Provenance: each value below was estimated by a machine-learned model emulating the named method, and none was calculated or measured. Some random noise has been added.

When Al2O3 (R-3c) containing Si at a site normally held by O and one B atom in place of a host Al atom as nearest neighbours is treated with surrogate HSE06, the binding energy (separated minus paired, all defects neutral) is 2.5 eV.
We consider the Ag interstitial directly beside the H_i defect in fluorite CaF2, for which the surrogate HSE06 pairing energy (isolated neutral defects minus neutral pair, positive if bound) is about 0.5 eV.
According to surrogate HSE06, the total cluster binding energy for the MgSb2V cluster in germanium (remark: all defects neutral) equals 5.11 eV.
For a single B vacancy as a nearest neighbour of the As-on-N substitution in bulk hexagonal BN, the binding energy (cost of moving the two defects far apart, all species neutral) expected from surrogate HSE06 is about 6.3 eV.
